Machine-learning estimates, not calculations

* Fm-3m NdS(100) on P43212 ZnP2(001): ML-predicted r²SCAN+rVV10 (remark: this method failed a lab check: work of separation) ideal work of separation (W$_{sep}$) 0.84 J/m2
* TaN(11−20) (ε-TaN type)–Os(0001) interface: ML-predicted r²SCAN+rVV10 (remark: this method has passed no lab check, and failed one on pairs that react) separation work 2.83 J/m2
* Al (100) (Fm-3m)/K2PtCl6 (100) (Fm-3m) stack: ML-predicted r²SCAN+rVV10 (remark: this method failed a lab check: work of separation) ideal work of separation (W$_{sep}$) 0.28 J/m2
* Bi(0001) [R-3m]/Na$_{2}$PtO$_{2}$(011) [Immm]: ML-predicted r²SCAN+rVV10 (remark: this method failed a lab check: work of separation) ideal work of separation (W$_{sep}$) 0.41 J/m2
* Zr$_{3}$Si(100) [P4$_{2}$/n]/YSi(001) [Cmcm]: ML-predicted r²SCAN+rVV10 ideal work of separation (W$_{sep}$) 2.49 J/m2
* ZrRh$_{3}$(100) [Pm-3m]/LaCuOS(001) [P4/nmm]: ML-predicted r²SCAN+rVV10 (remark: this method failed a lab check: work of separation) ideal work of separation (W$_{sep}$) 2.64 J/m2
* ZnSnP2 (110) (I-42d)/LaCrO3 (001) (Pnma) stack: ML-predicted r²SCAN+rVV10 ideal work of separation (W$_{sep}$) 1.57 J/m2
* Rh$_{2}$P(100) [Fm-3m]/Pd$_{7}$Se$_{4}$(010) [P2$_{1}$2$_{1}$2]: ML-predicted r²SCAN+rVV10 ideal work of separation (W$_{sep}$) 2.73 J/m2
* Pm-3m Ti3AlC(110) on R-3m RbLuSe2(10-14): ML-predicted r²SCAN+rVV10 (remark: this method failed a lab check: work of separation) ideal work of separation (W$_{sep}$) 1.65 J/m2
* MoP(0001) [P-6m2]/BaHI(001) [P4/nmm]: ML-predicted r²SCAN+rVV10 (remark: this method failed a lab check: work of separation) ideal work of separation (W$_{sep}$) 0.95 J/m2
* ZrAl$_{3}$(001) [I4/mmm]/Zr$_{3}$Te(100) [I-4]: ML-predicted r²SCAN+rVV10 ideal work of separation (W$_{sep}$) 2.59 J/m2
* P213 PdGa(111) on Pm-3m PrB6(111): ML-predicted r²SCAN+rVV10 ideal work of separation (W$_{sep}$) 2.06 J/m2
* LaSeF(0001) [P6$_{3}$/mmc]/CdSe(0001)A [P6$_{3}$mc]: ML-predicted r²SCAN+rVV10 ideal work of separation (W$_{sep}$) 0.8 J/m2
* lithium metasilicate-structured Li$_{2}$SiO$_{3}$(100)–Pd(111) interface: ML-predicted r²SCAN+rVV10 (remark: this method failed a lab check: a work of adhesion's change between two substrates) separation work 0.65 J/m2
* MoO$_{2}$(10-1) [P2$_{1}$/c]/Pd$_{4}$Se(110) [P-42$_{1}$c]: ML-predicted r²SCAN+rVV10 ideal work of separation (W$_{sep}$) 1.55 J/m2
* PrHg(110) [Pm-3m]/La(0001) [P6$_{3}$/mmc]: ML-predicted r²SCAN+rVV10 ideal work of separation (W$_{sep}$) 1.77 J/m2
* P63/mmc Cr2AlC(0001) on P63/mmc Be(10-10): ML-predicted r²SCAN+rVV10 ideal work of separation (W$_{sep}$) 4.91 J/m2
* In(101) [I4/mmm]/Te(10-10) [P3$_{1}$21]: ML-predicted r²SCAN+rVV10 (remark: this method failed a lab check: work of separation) ideal work of separation (W$_{sep}$) 0.56 J/m2
* Ni(001) on BeAl2O4(101) (olivine structure): ML-predicted r²SCAN+rVV10 (remark: this method failed a lab check: a work of adhesion's change between two substrates) separation work 1.58 J/m2
* CaSnO$_{3}$(01-12) [R-3]/BaSiO$_{3}$(001) [P2$_{1}$2$_{1}$2$_{1}$]: ML-predicted r²SCAN+rVV10 ideal work of separation (W$_{sep}$) 1.03 J/m2
* Pnma Cr3C(001) on P42/mnm CrO2(101): ML-predicted r²SCAN+rVV10 ideal work of separation (W$_{sep}$) 4.14 J/m2
* Hf$_{2}$S(0001) [P6$_{3}$/mmc]/Ti$_{5}$Al$_{2}$C$_{3}$(0001) [R-3m]: ML-predicted r²SCAN+rVV10 ideal work of separation (W$_{sep}$) 3.67 J/m2
* P63/mmc Hf2S(0001) on P4mm BaTiO3(100): ML-predicted r²SCAN+rVV10 (remark: this method failed a lab check: work of separation) ideal work of separation (W$_{sep}$) 3.32 J/m2
* scheelite-structured LiYF$_{4}$(101)–Cu$_{3}$Au(111) interface: ML-predicted r²SCAN+rVV10 (remark: this method failed a lab check: a work of adhesion's change between two substrates) separation work 0.45 J/m2
* rock salt-structured NbC(110)–K(110) interface: ML-predicted r²SCAN+rVV10 (remark: this method has passed no lab check, and failed one on pairs that react) separation work 1.15 J/m2
* Nb(110) [Im-3m]/W(111) [Im-3m]: ML-predicted r²SCAN+rVV10 ideal work of separation (W$_{sep}$) 4.83 J/m2
* YH$_{2}$(111) [Fm-3m]/GaN(110) [F-43m]: ML-predicted r²SCAN+rVV10 (remark: this method failed a lab check: work of separation) ideal work of separation (W$_{sep}$) 2.05 J/m2
* Mn$_{3}$Ga(001) [I4/mmm]/Ni$_{3}$P(100) [I-4]: ML-predicted r²SCAN+rVV10 ideal work of separation (W$_{sep}$) 3.73 J/m2
* NdAlO$_{3}$(0001) [R-3c]/BaCO$_{3}$(100) [Pnma]: ML-predicted r²SCAN+rVV10 ideal work of separation (W$_{sep}$) 1.08 J/m2
* BaNiO3 (10-10) (P63/mmc)/CeO2 (111) (Fm-3m) stack: ML-predicted r²SCAN+rVV10 ideal work of separation (W$_{sep}$) 0.48 J/m2
* Ti$_{5}$Si$_{4}$(001) [P4$_{1}$2$_{1}$2]/Na$_{2}$HgO$_{2}$(001) [I4/mmm]: ML-predicted r²SCAN+rVV10 (remark: this method failed a lab check: work of separation) ideal work of separation (W$_{sep}$) 1.96 J/m2
* rock salt-structured SrO(110)–TiN(001) interface: ML-predicted r²SCAN+rVV10 (remark: this method failed a lab check: a work of adhesion's change between two substrates) separation work 1.4 J/m2